These calculated values have been blurred a little, so none is exact

crystal	case	functional	binding energy for all-neutral constituents [eV]
silicon	nearest-neighbor pair of a Na_i interstitial and germanium on the silicon site	approximate HSE06	-0.17